Calculated results with some random noise added

When a nearest-neighbor pair of Si in place of one Al atom and Hf substituting for Al in theta-Al2O3 is calculated with approximate HSE06, the energy released by the reaction Hf_Al(-1) + Si_Al(+1) → Hf_Al–Si_Al(0) is 1.02 eV. We ran approximate HSE06 on the V_Sc defect and the Zr_Sc substitutional defect on neighbouring sites in cubic Sc2O3 (space group Ia-3) and found that its binding energy of the neutral pair is 3.96 eV. We ran approximate r2SCAN on Sn_int [+2] in Ga2O3 (β-phase) and found that its migration enthalpy (along [0 1 0]) is 0.78 eV. We ran approximate HSE06 on an interstitial F atom with P occupying one Ge site as its nearest neighbour in germanium and found that its fixed-charge binding energy for P_Ge(+1) + F_i(-1) → P_Ge–F_i(0) is 0.36 eV. We ran approximate HSE06 on a nearest-neighbor pair of phosphorus replacing a tellurium atom and phosphorus on the tellurium site in sphalerite-type CdTe and found that its binding energy (positive if they attract) (Fermi level at the conduction band's bottom) is -0.36 eV. We ran approximate HSE06 on Cl substituting O and migrating via a O vacancy carrying total charge +3 in HfSiO4 (space group I41/amd) (zircon-type) and found that its rate-limiting migration barrier (in all three dimensions) is 3.34 eV. We ran approximate HSE06 on the nearest-neighbour configuration of Hf occupying one In site and Al on the Ga sublattice in crystalline InGaZnO4, with Ga and Zn ordered in rows and found that its neutral complex dissociation energy is 0.45 eV. We ran approximate HSE06 on a sodium atom at an interstitial site beside carbon on the silicon site in diamond cubic Si (space group Fd-3m) (remark: the host may rearrange around C_Si–Na_i(-1)) and found that its binding energy for C_Si(0) + Na_i(+1) + 2 e⁻ → C_Si–Na_i(-1) is 0.23 eV. We ran approximate HSE06 on a nearest-neighbor pair of an O vacancy and the La vacancy in hexagonal La2O3 and found that its transition level above valence band (-2/-3) is 5.03 eV. When the Al_Zr-Mg_Zr complex in monoclinic ZrO2 (space group P21/c) is calculated with approximate HSE06 (remark: the host may rearrange around Al_Zr–Mg_Zr(0); the host may rearrange around Al_Zr–Mg_Zr(-1)), the ε(0/-1) referenced to the valence band edge is 1.31 eV. When H at an interstitial site immediately neighbouring one Ta atom in place of a host W atom in 2H-WSe2 (space group P63/mmc) is calculated with approximate HSE06, the charge-neutral pair binding energy is 1.9 eV. We ran approximate HSE06 on Sb_i [+3] in SnO2 (space group P42/mnm) (rutile) and found that its long-range migration barrier (along [1 -1 0]) is 1.56 eV. We ran approximate HSE06 on the Sn-on-Hf substitution adjacent to Ti at a site normally held by Hf in monoclinic HfO2 (space group P21/c) and found that its binding energy (positive if they attract) (Sn_Hf(0) + Ti_Hf(+1) → Sn_Hf–Ti_Hf(+1)) is 0.33 eV. When vacancy-mediated Al diffusion in CoSi2 (space group Fm-3m) (fluorite-type, on Co's site, paired with a vacancy of Co) is calculated with approximate r2SCAN, the diffusion barrier (in all three dimensions) is 3.1 eV. We ran approximate HSE06 on the Ca_La-N_O pair in rhombohedral LaAlO3 and found that its (+4/+3) level measured from the valence band maximum is 1.1 eV. We ran approximate HSE06 on the interstitial Br atom carrying total charge +1 in ZnS (space group F-43m) (zinc-blende) and found that its activation energy for migration (in all three dimensions) is 0.92 eV. When migration of interstitial Mg in InP (space group F-43m) (zinc-blende, charge +2) is calculated with approximate r2SCAN, the migration barrier (in all three dimensions) is 1.11 eV. We ran approximate HSE06 on the N_S-P_S pair in 2H-MoS2 (space group P63/mmc) (remark: N_S–P_S(-2) has its parts in two layers) and found that its 0/-2 charge-state transition energy above the VBM is 0.21 eV. We ran approximate HSE06 on the As_Si-P_Si pair in 4H-SiC and found that its binding energy evaluated at the valence band's top is -0.33 eV. We ran approximate HSE06 on a nearest-neighbor pair of Sn in place of one Ge atom and B on the Ge site in zinc-blende SiGe (an ordered alloy) (remark: B_Ge–Sn_Ge(-1) can rearrange into a lower defect; Sn_Ge(0) can rearrange into a lower defect) and found that its binding energy (positive if they attract) (between neutral defects) is 0.32 eV. When a complex of C substituting for N and Ca occupying one Al site at nearest-neighbour separation in wurtzite AlN is calculated with approximate HSE06 (remark: C_N–Ca_Al(+4) may not be converged; C_N(+5) may not be converged), the binding energy evaluated at the valence band's top is 2.93 eV. When a complex of the P vacancy and Zn on the Ga sublattice at nearest-neighbour separation in zinc-blende GaP (space group F-43m) is calculated with approximate HSE06 (remark: v_P can rearrange into a lower defect), the binding energy associated with Zn_Ga(-1) + v_P(+3) → Zn_Ga–v_P(+2) is 1.24 eV. When P on Ge's site next to interstitial H in α-quartz GeO2 (space group P3121) is calculated with approximate HSE06, the binding energy (positive if they attract) (P_Ge(+1) + H_i(+1) → P_Ge–H_i(+2)) is -0.27 eV. We ran approximate HSE06 on interstitial gallium beside a scandium atom occupying a gallium site in wurtzite GaN (remark: Sc_Ga–Ga_i(+1) has rearranged away from the named sites; the host may rearrange around Sc_Ga–Ga_i(-1)) and found that its ε(+1/-1) above the valence band maximum is 3.01 eV. We ran approximate HSE06 on the O_As-Sn_Ga pair in zinc-blende GaAs (remark: the host may rearrange around O_As(-1)) and found that its binding energy with the Fermi level at the conduction band's bottom is 1.07 eV. When O replacing a C atom next to P replacing a C atom in diamond is calculated with approximate HSE06, the binding energy (positive if they attract) (Fermi level at the valence band's top) is -0.7 eV. We ran approximate HSE06 on a nearest-neighbor pair of an extra, interstitial potassium atom and a Zr_Si substitution in α-quartz SiO2 (remark: the host may rearrange around Zr_Si–K_i(-1); Zr_Si–K_i(-1) may not be converged; the host may rearrange around K_i(-1)) and found that its binding energy with the Fermi level at the conduction band's bottom is 0.29 eV. We ran approximate HSE06 on one Si atom in place of a host Hf atom paired with the O interstitial at nearest-neighbour distance in Hf0.5Zr0.5O2 in hafnia's polar orthorhombic form, with Hf and Zr in alternate (001) planes and found that its depth of the 0/-2 level below the CBM is 4.08 eV. We ran approximate HSE06 on a complex of Al substituting for B and a N vacancy in h-BN (space group P63/mmc) (remark: Al_B–v_N(-1) has rearranged away from the named sites) and found that its E(0/-1) − E_VBM is 3.93 eV. We ran approximate HSE06 on the Al_Y-H_i complex in bixbyite Y2O3 and found that its complex binding energy, Al_Y(+1) + H_i(+1) → Al_Y–H_i(+2) is 0.5 eV. When the +2 state of mobile interstitial Sn in GaSb (zinc-blende) is calculated with approximate HSE06, the migration energy (in all three dimensions) is 1.46 eV. When interstitial H beside a missing N atom in beta-Si3N4 is calculated with approximate HSE06 (remark: the host may rearrange around v_N–H_i(0)), the location of ε(0/-2) above the valence band edge is 4.12 eV.